Within ML-DFT (r2SCAN), Ta2Co3Ge (P63/mmc, #194) is found to have a bulk modulus of 231 GPa.
Within ML-DFT (r2SCAN), LaY2Lu2Mg7Bi4Au4 (I4mm, #107) is found to have a predicted band gap of 0.0 eV.
Within ML-DFT (r2SCAN), a neutral Sc vacancy in Sc2GeSi3 (Pmmn, #59) (Sc-rich growth conditions) is found to have a formation energy of 3.6 eV.
Within ML-DFT (r2SCAN), In2O3–Ga2O3–SnO2 glass (42.5 mol% In2O3, 24.2 mol% Ga2O3, 33.3 mol% SnO2) (remark: a learned potential made the glass) is found to have a static dielectric constant of 15.
the crystalline Hf3NbN4/a-Al2O3 interface, with 4.5 O/nm² at the interface was studied in ML-DFT (r2SCAN) (remark: a learned potential made the glass; this method failed a lab check), where its effective work function equals 4.5 eV.
Within ML-DFT (r2SCAN), the crystalline RuTc/a-HfO2 interface, with 4.5 O/nm² at the interface (remark: a learned potential made the glass; this method failed a lab check) is found to have an effective work function of 4.8 eV.
Cu incorporated on the Zn sublattice in kesterite Ag2ZnSnTe4 (in the growth regime where the defect forms most readily) was studied in ML-r²SCAN+rVV10 with HSE06 band edges (remark: further charges may be stable), where its formation energy with Fermi level in mid gap equals 0.1 eV.
the In0.5Ga0.5As0.0625Sb0.9375/Cd0.5625Mg0.4375S0.1875Se0.8125 heterojunction, strained to Al0.0625Ga0.9375Sb (001) was studied in ML-HSE06 + spin-orbit coupling (remark: this method failed a lab check), where its hole barrier from the first layer into the second equals 1.9 eV.